# Values estimated by a neural network (not first-principles results)

ML-r2SCAN+rVV10 with HSE06 band edges run on Co2FeAl(100)/Te(10-10) stack (remark: this method failed a lab check) finished: electron barrier = 0.31 eV
ML-r2SCAN+rVV10 run on Ru(10-11)/BaH2(001) (remark: this method failed a lab check) finished: work of separation = 1.96 J/m²
ML-r2SCAN+rVV10 run on B15H12N4S in P-1 finished: hole mass = 8.8 m_e
ML-r2SCAN+rVV10 with HSE06 band edges run on chalcopyrite-ordered AsGa2Sb, O-for-Sb substitution, growth conditions giving the lowest defect formation energy (remark: further charges may be stable) finished: formation energy with Fermi level in mid gap = 2.56 eV
ML-r2SCAN with HSE06 band edges run on ZrRu on top of GaP(110) (remark: this method failed a lab check) finished: electron barrier = 1.05 eV
ML-r²SCAN run on HfIr3 on top of AlGaAs2(001) finished: interface energy = 0.73 J/m²
ML-r2SCAN+rVV10 run on O15Ra10S7Sn8 in Amm2 finished: estimated band gap = 1.40 eV
ML-r²SCAN run on (100)-oriented Mo2O7Pb2 surface in Fd-3m finished: surface energy = 0.63 J/m2
ML-r2SCAN+rVV10 run on C16Cl6F2Fe22N2Sn in P-1 finished: estimated band gap = 0.00 eV
ML-r²SCAN run on InO3Rh perovskite finished: shear modulus = 79 GPa
ML-r2SCAN+rVV10 run on Pu2OS3 in P21/m finished: shear modulus = 40.2 GPa
ML-r²SCAN run on F9MgRb3Ti in P-31m finished: electronic permittivity by r2SCAN = 2.13